Neural-network predictions for materials that may not exist.

According to ML-r2SCAN, CrB on AlP(001) has an interface energy of 2.22 J/m².
According to ML-RPBE, the (010) surface of Ni5SnSb (space group Cmcm) has an adsorption energy of N by RPBE of 1.21 eV.
According to an ML model of a dielectric-dependent hybrid+SOC, the CaSnO3/Ba0.5Pb0.5Zr0.75Hf0.25O3 heterojunction grown on SrSnO3(001) (remark: this method failed a lab check) has a hole barrier from the first layer into the second of -1.22 eV.
At the ML-r2SCAN level, PdBi2 on BAs(001) shows an interface energy of 0.64 J/m².
According to ML-r2SCAN with HSE06 band edges, RhTe2 on AlN(0001) (remark: this method failed a lab check) has an electron barrier of 1.93 eV.
According to ML-r2SCAN+rVV10, the (111) face of orthorhombic PrSbGe (space group Cmcm) has a work function of 3.89 eV.
At the ML-r2SCAN+rVV10 level, monoclinic CuAl(10-1) on an orthorhombic Sc2S3(001) substrate (remark: this method failed a lab check) shows a work of separation of 1.15 J/m².
According to ML-r2SCAN, trigonal ScZnAgF6 (space group P-31c) has an electron effective mass of 0.60 electron masses.
At the ML-r2SCAN+rVV10 with HSE06 band edges level, Pa-3 PtP2(100) on Pm-3m CsCl(110), fit 3 shows a valence offset (film less substrate) of 1.61 eV.
At the ML-r2SCAN+rVV10 level, the (001) surface of SrAg2S2 (space group Pnma) shows a surface energy of 0.77 J/m².
According to ML-r2SCAN, amorphous Zn45Ga20Al19In16 oxide (remark: a learned potential made the glass) has a static dielectric constant of 12.0.
At the ML-HSE06 level, tetragonal ZnCd3Te4 (space group I-42m) shows an estimated band gap of 1.70 eV.